Learned estimates of DFT results for known or invented materials

We ran ML-r2SCAN with HSE06 band edges on a substitutional O impurity at the P site in magnesium phosphide (MgP2) (P43212, No. 96) (remark: further charges may be stable) and found that its transition level above valence band (0/-1) is 1.32 eV. We ran ML-r2SCAN+rVV10 with HSE06 band edges on a substitutional Br impurity at the Se site in Ba3As2Se8 (P21/c, No. 14) (remark: further charges may be stable) and found that its transition level above valence band (0/-1) is 0.91 eV. We ran ML-DD-RSH-CAM on a vacant N site in C18H18Cl2F4N2Pd (P-1, No. 2) (remark: further charges may be stable) and found that its transition level above valence band (0/-1) is 4.37 eV. We ran ML-r2SCAN with HSE06 band edges on Ti on Ta's site in Li5TaO5 (C2/m) (remark: further charges may be stable) and found that its transition level above valence band (0/-1) is 1.13 eV. When Ga on As's site in CaAs2O6 (P-31m) is calculated with ML-r2SCAN with HSE06 band edges (remark: further charges may be stable), the transition level above valence band (0/-1) is 1.87 eV. We ran ML-DD-RSH-CAM on Al on the Sr site in strontium aluminum phosphide (Sr3Al2P4) (C2/c, No. 15) (remark: further charges may be stable) and found that its transition level above valence band (0/-1) is 1.66 eV. We ran ML-r2SCAN with HSE06 band edges on a substitutional F impurity at the Se site in magnesium manganese selenide (MgMn5Se6) (C2/m, No. 12) (remark: further charges may be stable) and found that its transition level above valence band (0/-1) is 1.85 eV. When Ni on Co's site in Ag2CoTi2S6 (C2/m) is calculated with ML-r2SCAN with HSE06 band edges (remark: further charges may be stable), the transition level above valence band (0/-1) is 0.75 eV. We ran ML-r2SCAN with HSE06 band edges on a substitutional As impurity at the Te site in double perovskite tricalcium tellurate (remark: further charges may be stable) and found that its transition level above valence band (0/-1) is 1.46 eV. We ran ML-r2SCAN+rVV10 with HSE06 band edges on Na on Cd's site in AgCd2InS4 (I-42m) (remark: further charges may be stable) and found that its transition level above valence band (0/-1) is 0.24 eV. We ran ML-r2SCAN with HSE06 band edges on a substitutional O impurity at the F site in ZnSrAsF (P4/nmm, No. 129) (remark: further charges may be stable) and found that its transition level above valence band (0/-1) is 0.01 eV. We ran ML-DFT-HSE06 on C on As's site in InGa7As8 (F-43m) (remark: further charges may be stable) and found that its transition level above valence band (0/-1) is 0.04 eV. When a vacant Cu site in GaCuSeS (I212121, No. 24) is calculated with ML-DD-RSH-CAM (remark: further charges may be stable), the transition level above valence band (0/-1) is 0.08 eV. When Co on Nb's site in Ca3Ga3NbSi2O14 (P321) is calculated with ML-r2SCAN with HSE06 band edges (remark: further charges may be stable), the transition level above valence band (0/-1) is 1.84 eV. When a vacant P site in cadmium tin diphosphide (CdSnP2) (I-42d, No. 122) is calculated with ML-DD-RSH-CAM (remark: further charges may be stable), the transition level above valence band (0/-1) is 0.84 eV. When a vacant S site in calcium mercury zinc sulfide (CaHgZn2S4) (I-42m, No. 121) is calculated with ML-DD-RSH-CAM (remark: further charges may be stable), the transition level above valence band (0/-1) is 3.06 eV. When a substitutional Ca impurity at the Ge site in MgBaGeTe4 (I-4, No. 82) is calculated with ML-DFT-HSE06 (remark: further charges may be stable), the transition level above valence band (0/-1) is 0.40 eV. When Li on Cr's site in LiCrS2 (I-42d) is calculated with ML-r2SCAN with HSE06 band edges (remark: further charges may be stable), the transition level above valence band (0/-1) is 0.96 eV. We ran ML-r2SCAN+rVV10 with HSE06 band edges on a substitutional N impurity at the S site in Ba3Sb2S7 (C2/c, No. 15) (remark: further charges may be stable) and found that its transition level above valence band (0/-1) is 1.76 eV. We ran ML-DFT-HSE06 on C on As's site in LaMgAsO (P4/nmm) (remark: further charges may be stable) and found that its transition level above valence band (0/-1) is 0.84 eV. We ran ML-DFT-HSE06 on a substitutional In impurity at the Al site in Os-Al compound OsAl2 (P6222, No. 180) (remark: further charges may be stable) and found that its transition level above valence band (0/-1) is 0.38 eV. We ran ML-DD-RSH-CAM on a substitutional Mg impurity at the Ga site in silver indium gallium sulfide (Ag2InGaS4) (I-4, No. 82) (remark: further charges may be stable) and found that its transition level above valence band (0/-1) is 0.25 eV. When a substitutional Ga impurity at the Ge site in Ge5Si11 (Cm, No. 8) is calculated with ML-r2SCAN with HSE06 band edges (remark: further charges may be stable), the transition level above valence band (0/-1) is 0.02 eV. When As on the S site in In4BeAs4S (R3m, No. 160) is calculated with ML-DD-RSH-CAM (remark: further charges may be stable), the transition level above valence band (0/-1) is 0.03 eV. When a substitutional Mg impurity at the Ga site in copper gallium ditelluride (CuGaTe2) (I-42d, No. 122) is calculated with ML-DFT-HSE06 (remark: further charges may be stable), the transition level above valence band (0/-1) is 0.03 eV. When S on the Co site in magnesium cobalt sulfide (MgCoS2) (P63/mmc, No. 194) is calculated with ML-r2SCAN+rVV10 with HSE06 band edges (remark: further charges may be stable), the transition level above valence band (0/-1) is 1.32 eV. When a substitutional Al impurity at the Hf site in calcium bismuth hafnium oxide (CaBi2HfO6) (R3, No. 146) is calculated with ML-r2SCAN with HSE06 band edges (remark: further charges may be stable), the transition level above valence band (0/-1) is 1.06 eV. We ran ML-DFT-HSE06 on a substitutional Sb impurity at the Sn site in SnZn2SiP4 (I-4, No. 82) (remark: further charges may be stable) and found that its transition level above valence band (0/-1) is 1.86 eV. When a vacant S site in AlAgSSe (I212121, No. 24) is calculated with ML-DD-RSH-CAM (remark: further charges may be stable), the transition level above valence band (0/-1) is 2.75 eV. When a substitutional Cl impurity at the O site in Ca2BiO6As (Cmc21, No. 36) is calculated with ML-DD-RSH-CAM (remark: further charges may be stable), the transition level above valence band (0/-1) is 4.28 eV. We ran ML-DFT-HSE06 on interstitial Au in gold rhodium sulfide (AuRhS2) (R-3m, No. 166) (remark: further charges may be stable) and found that its transition level above valence band (0/-1) is 1.55 eV. We ran ML-DFT-HSE06 on a substitutional Fe impurity at the Zn site in ZnDyAsO (R-3m, No. 166) (remark: further charges may be stable; 4f levels left out) and found that its transition level above valence band (0/-1) is 0.90 eV.